Surrogate-model predictions for real and hypothetical materials (not simulated directly):

compound	space group	theory	result
tetragonal Y4IrAu3 intermetallic	P4/mmm	ML-r2SCAN meta-GGA	modulus of elasticity 91 GPa
rhombohedral ordered Sr2Ge0.5Si0.5	R-3m	ML-r²SCAN + SOC	spin splitting ΔE_VB 0.00 meV